Predictions of a model fitted to DFT for materials that may not exist (not calculations)

We ran ML-r2SCAN meta-GGA on CsPaUO6 in Imma and found that its ε(0) is 17.3.
When cubic hafnium pyrophosphate in Pa-3 is calculated with ML-r2SCAN meta-GGA, the ε(0) is 7.7.
When Tl2Co3F8 in C2/m is calculated with ML-r²SCAN+U and HSE06, the ε(0) is 7.7.
We ran ML-r2SCAN meta-GGA on sillenite bismuth silicon oxide and found that its ε(0) is 46.7.
We ran ML-r2SCAN meta-GGA on BeBaSe2 in R-3m and found that its ε(0) is 10.3.
We ran ML-r²SCAN+U and HSE06 on Mg14CoVO16 in P4/mmm and found that its ε(0) is 9.7.
When Ac2In2O7 in I4_1/amd is calculated with ML-r²SCAN+U and HSE06, the ε(0) is 19.2.
We ran ML-r2SCAN meta-GGA on magnesium nitride chloride (Mg2NCl) in Cm and found that its ε(0) is 9.1.
When KSrLaTi2ReO9 in P3c1 is calculated with ML-r²SCAN+U and HSE06, the ε(0) is 47.4.
When Pr3SbO7 in Cmcm is calculated with ML-r2SCAN meta-GGA, the ε(0) is 26.7.
When Rb2LaNb2O7Cl in P4/mmm is calculated with ML-r2SCAN meta-GGA, the ε(0) is 53.4.
We ran ML-HSE06 hybrid DFT on NdTbInAlO6 in Cmc2_1 and found that its ε(0) is 16.5.
When Pb5Tc2O12 in Cmcm is calculated with ML-r2SCAN meta-GGA, the ε(0) is 28.3.
When Ba3Lu4O9 in R3 is calculated with ML-r2SCAN meta-GGA, the ε(0) is 28.2.
When Fe2Si2O7 in C2/m is calculated with ML-r2SCAN meta-GGA, the ε(0) is 12.9.
When Ca2Zn4Se6O21 in Cm is calculated with ML-r2SCAN meta-GGA, the ε(0) is 8.7.